Machine-learning estimates, not calculations

According to ML-r2SCAN+rVV10, a LiO (0001) (P6_3/mmc)/Rb2PtS2 (011) (Immm) stack has a W_sep of 0.8 J/m2. At the ML-r2SCAN+rVV10 level, a LiRhO2 (10-14) (R-3m)/Ba2In2O5 (100) (Ima2) stack shows a W_sep of 1.8 J/m2. At the ML-r2SCAN+rVV10 level, Pm-3m ThTe(111) on Pm-3m ZrRu(111) shows a W_sep of 3.8 J/m2. According to ML-r2SCAN+rVV10, a Ni3Si (100) (Pm-3m)/ZnSb (100) (Pbca) stack (remark: this method failed a lab check: work of separation) has a W_sep of 3.1 J/m2. At the ML-r2SCAN+rVV10 level, a CuCl (100) (F-43m)/PbTiO3 (100) (Pm-3m) stack shows a W_sep of 0.9 J/m2. According to ML-r2SCAN+rVV10, a Fe (111) (Im-3m)/Ni3Se2 (10-11) (R32) stack has a W_sep of 2.1 J/m2. According to ML-r2SCAN+rVV10, Ir(111) on BaO-ended BaTiO3(001) (cubic perovskite structure) (remark: this method failed a lab check: a work of adhesion's change between two substrates) has a W_sep of 1 J/m2. According to ML-r2SCAN+rVV10, a NbAs (001) (I4_1md)/TmIn3 (100) (Pm-3m) stack has a W_sep of 3.2 J/m2. According to ML-r2SCAN+rVV10, a CoSi2 (111) (Fm-3m)/Mn2Au (001) (I4/mmm) stack has a W_sep of 3.3 J/m2. According to ML-r2SCAN+rVV10, a Pm (0001) (P6_3/mmc)/Ag (110) (Fm-3m) stack has a W_sep of 2.3 J/m2. According to ML-r2SCAN+rVV10, a Rh2P (110) (Fm-3m)/LaAlO3 (11-20) (R-3c) stack (remark: this method failed a lab check: work of separation) has a W_sep of 1.3 J/m2. At the ML-r2SCAN+rVV10 level, I4/mcm Zr2Ni(101) on P3121 Te(10-10) (remark: this method failed a lab check: work of separation) shows a W_sep of 3.4 J/m2.